Surrogate-model predictions

Compound, Functional, Remark, Work of separation [J/m²]
P63/mmc Co(10-10) on Pnma BaCu2S2(100), ML-predicted r²SCAN+rVV10, this method failed a lab check: work of separation, 2.4
P63/mmc Zr(10-10) on Fm-3m NbC(100), ML-predicted r²SCAN+rVV10, -, 3.6